Estimated by a model fitted to DFT

wurtzite GaN (space group P63mc), C_N-Cr_i complex by surrogate HSE06 (remark: shallow levels aren't counted) → energy of the +1/0 transition above the valence band top 2.44 eV
cubic diamond (C), complex of Al at a C site and Mn replacing a C atom by surrogate HSE06 (remark: shallow levels aren't counted) → (-1/-2) level measured from the valence band maximum 5.24 eV
HfZrO4 (space group Pc), Re in place of one Zr atom beside B on the Hf site, an ordered alloy by estimated HSE06 (remark: shallow levels aren't counted) → (-2/-3) level measured from the valence band maximum 4.94 eV
tetragonal rutile SnO2, single Cl interstitial and one Mg atom in place of a host Sn atom side by side by ML-predicted HSE06 (remark: shallow levels aren't counted) → E(+1/0) − E_VBM 0.67 eV
zinc-blende GaAs (space group F-43m), nearest-neighbor pair of an extra, interstitial cobalt atom and manganese on the gallium site by ML-HSE06 (remark: shallow levels aren't counted) → +1/0 ionization level above the VBM 0.07 eV
magnesia (MgO) (space group Fm-3m, No. 225), complex formed by a vanadium interstitial defect and a boron dopant on a magnesium site by surrogate HSE06 hybrid DFT (remark: shallow levels aren't counted) → ε(+/2+) − E<sub>v</sub> 4.64 eV
low quartz (SiO2), one N atom in an interstitial position directly beside Nb substituting for Si by estimated HSE06 (remark: shallow levels aren't counted) → -1/-2 thermodynamic level (from VBM) 7.18 eV
4H-SiC (space group P63mc), first-neighbour pair formed by a vacant C site and the Ni interstitial by ML-predicted HSE06 (remark: shallow levels aren't counted) → ε(+1/0) referenced to the valence band edge 1.51 eV
germanium, nearest-neighbor pair of zinc at a germanium site and aluminum at a germanium site by estimated HSE06 (remark: shallow levels aren't counted) → thermodynamic charge transition level (-2/-3) from the valence band 0.52 eV
CuAu-I ordered InGaAs2 (space group P-4m2), Cl on As's site next to interstitial K, an ordered alloy by surrogate HSE06 (remark: shallow levels aren't counted) → E(+3/+1) − E_VBM 0.19 eV
monoclinic HfO2 (space group P21/c), Cd_Hf substitution next to tungsten substituting for hafnium by ML-estimated HSE06 (remark: shallow levels aren't counted) → +1/0 ionization level above the VBM 0.72 eV
cubic Y2O3 (space group Ia-3), S on the O sublattice next to substitutional Si on the Y site by surrogate HSE06 (remark: shallow levels aren't counted) → +3/+1 level relative to the VBM 1.71 eV